Estimates for ideal, clean interfaces

| Formula | Theory | Remark | Ideal work of separation [J m-2] |
|---|---|---|---|
| P63/mmc Tl(10-10) on Fm-3m Rh(100) | surrogate r²SCAN+rVV10 | - | 2.87 |
| HfMo2(111)/Sr2Si(100) interface | surrogate r²SCAN+rVV10 | this method failed a lab check: work of separation | 2.13 |
| hexagonal MoTe2(0001)/Na3P(0001) interface | surrogate r²SCAN+rVV10 | - | 0.38 |
| Ba(110) on NbC(001) (rock salt structure) | surrogate r²SCAN+rVV10 | this method has passed no lab check, and failed one on pairs that react | 1.32 |